Surrogate-model predictions

HfO2 (space group Pca21), defect pair of a native O interstitial and the vanadium interstitial; estimated HSE06 hybrid DFT; binding energy (positive if they attract) (O_i(-2) + vanadium_i(-3) → O_i–vanadium_i(-5)) -0.08 eV
SiC (space group P63mc), Au migration by the vacancy mechanism, 4H, on C's site, paired with a vacancy of C, charge +1; ML-estimated r2SCAN meta-GGA; migration barrier 4.19 eV